Machine-learning estimates, not calculations

ML-predicted r2SCAN+rVV10 gives I4/mmm Pt2Si(100) on Pm-3m YZn(110) a work of separation of 3.32 J/m². ML-predicted r2SCAN+rVV10 gives R-3 MgPSe3(0001) on Fm-3m Rb2Se(111) a work of separation of 0.21 J/m². ML-predicted r2SCAN+rVV10 predicts that NbPd3(101) (I4/mmm) covered by MoP2(010) (Cmc2_1) has a work of separation of 3.8 J/m². ML-predicted r2SCAN+rVV10 predicts that AlInAs2(100) (P-4m2) [zincblende (110)] covered by TiRu(100) (Pm-3m) (remark: this method failed a lab check: work of separation) has a work of separation of 3.32 J/m².